Surrogate-model predictions

## Hf₃Si₂(100) covered by PdSi(011)
ML-predicted r²SCAN+rVV10 results
work of separation: 3.36 J/m²